Surrogate-model predictions

{"compound": "Si3N4", "space_group": "P63/m", "system": "S migration by the interstitial mechanism, β-phase, charge +1", "method": "ML-predicted DFT-r2SCAN", "migration barrier [eV]": 0.65}
{"compound": "ceria (CeO2)", "space_group": "Fm-3m, #225", "system": "C(O)-Al(Ce) associate", "method": "ML-predicted DFT-HSE06", "association energy (neutral defects, positive means attraction) [eV]": 3.14}
{"compound": "2H-MoS2", "space_group": "P63/mmc", "system": "Sn on Mo's site next to Ti on Mo's site", "method": "ML-estimated DFT-HSE06", "association energy (neutral defects, positive means attraction) [eV]": 0.09}
{"compound": "InGaZnO4 (IGZO)", "space_group": "P2/m, #10", "system": "Mn(i)-Ca(In) associate, ordered alloy phase", "method": "ML-DFT-HSE06", "association energy (Ca(In)′ + Mn(i)^••• -> (Ca(In)–Mn(i))^••, positive means attraction) [eV]": 1.62}
{"compound": "ZnS", "space_group": "F-43m", "system": "Ta migration by the interstitial mechanism, zinc-blende, charge +3", "method": "ML-DFT-HSE06", "migration barrier [eV]": 1.34}
{"compound": "4H-silicon carbide", "system": "Zn(Si)-Mg(Si) associate", "method": "estimated DFT-HSE06", "association energy (Mg(Si)^× + Zn(Si)^× -> (Mg(Si)–Zn(Si))^×, positive means attraction) [eV]": 0.49}
{"compound": "wurtzite gallium nitride", "space_group": "P63mc, #186", "system": "P(Ga)-C(Ga) associate", "method": "ML-predicted DFT-HSE06", "association energy (C(Ga)^• + P(Ga)^× -> (C(Ga)–P(Ga))^•, positive means attraction) [eV]": 1.58}
{"compound": "Al2O3", "space_group": "C2/m", "system": "Na migration by the vacancy mechanism, θ-phase, on Al's site, paired with a vacancy of Al, charge -5", "method": "estimated DFT-HSE06", "migration barrier [eV]": 2.65}
{"compound": "BeO", "space_group": "P63mc", "system": "Ge migration by the vacancy mechanism, wurtzite, on Be's site, paired with a vacancy of Be, charge 0", "method": "estimated DFT-r2SCAN", "migration barrier [eV]": 2.32}
{"compound": "MgO", "space_group": "Fm-3m", "system": "Re on Mg's site next to Zr on Mg's site", "method": "estimated DFT-HSE06", "remark": "shallow levels aren't counted", "(+4/+3) CTL above the VBM [eV]": 2.56}
{"compound": "ferroelectric orthorhombic hafnium oxide", "system": "complex of a vanadium interstitial defect and Mg incorporated on the Hf sublattice", "method": "ML-DFT-HSE06", "remark": "shallow levels aren't counted", "(0/-1) CTL above the VBM [eV]": 3.85}
{"compound": "wurtzite zinc oxide", "space_group": "P63mc, #186", "system": "F(i)-La(Zn) associate", "method": "ML-predicted DFT-HSE06", "association energy (La(Zn)^• + F(i)^× -> (La(Zn)–F(i))^•, positive means attraction) [eV]": 0.56}
{"compound": "InGaAs2", "space_group": "P-4m2", "system": "W migration by the interstitial mechanism, ordered zinc-blende, charge +6", "method": "estimated DFT-r2SCAN", "migration barrier [eV]": 2.07}
{"compound": "wurtzite aluminum nitride", "space_group": "P63mc, #186", "system": "K(i)-H(i) associate", "method": "surrogate DFT-HSE06", "association energy (EF at the VBM, positive means attraction) [eV]": -0.22}
{"compound": "tetragonal strontium titanate", "space_group": "I4/mcm, #140", "system": "P(Ti)-La(Sr) associate", "method": "ML-predicted DFT-HSE06", "remark": "shallow levels aren't counted", "(+2/0) CTL above the VBM [eV]": 3.28}
{"compound": "C (carbon)", "space_group": "Fd-3m, #227", "system": "Sn(C)-Au(C) associate", "method": "surrogate DFT-HSE06", "remark": "shallow levels aren't counted", "(+1/0) CTL above the VBM [eV]": 1.2}
{"compound": "cubic yttrium oxide", "space_group": "Ia-3, #206", "system": "Lu(Y)-Hf(Y) associate", "method": "ML-estimated DFT-HSE06", "association energy (EF at the CBM, positive means attraction) [eV]": 0.06}
{"compound": "HfSiO4", "space_group": "I41/amd", "system": "Al on Si's site next to K on Si's site", "method": "ML-DFT-HSE06", "remark": "shallow levels aren't counted", "(0/-1) CTL above the VBM [eV]": 1.74}
{"compound": "monoclinic zirconia", "space_group": "P21/c, #14", "system": "H(i)-In(Zr) associate", "method": "ML-estimated DFT-HSE06", "association energy (Fermi level at the host's own trapped hole's level, positive means attraction) [eV]": 0.01}
{"compound": "alpha-quartz silica", "system": "F(O)-Ag(Si) associate", "method": "ML-predicted DFT-HSE06", "association energy (Ag(Si)′′ + F(O)^• -> (Ag(Si)–F(O))′, positive means attraction) [eV]": 4.16}
{"compound": "cubic BAs", "space_group": "F-43m", "system": "Re on B's site next to Zn on B's site", "method": "surrogate DFT-HSE06", "remark": "shallow levels aren't counted", "(+1/0) CTL above the VBM [eV]": 0.94}
{"compound": "Ga2O3", "space_group": "C2/m", "system": "He migration by the interstitial mechanism, β-phase, charge +2", "method": "surrogate DFT-r2SCAN", "migration barrier [eV]": 0.87}
{"compound": "zinc blende indium phosphide", "space_group": "F-43m, #216", "system": "Ti(In)-S(P) associate", "method": "ML-DFT-HSE06", "association energy (neutral defects, positive means attraction) [eV]": 0.13}
{"compound": "diamond-cubic silicon", "system": "interstitial Zn (Zn(i)) diffusion, 1+ charge state", "method": "ML-DFT-HSE06", "migration barrier [eV]": 0.47}